Machine-learning estimates, not calculations

Task: estimate the ML-estimated hybrid DFT (HSE06) result for the vanadium interstitial next to the vanadium interstitial in Si.
Answer: E$_{bind}$ (neutral pair from neutral constituents, energy cost of separating the pair) 1.5 eV

Q: What does ML-estimated HSE06 give for interstitial Li next to an O interstitial in 4H-SiC?
A: The pair binding energy at total charge -1 is 1.77 eV.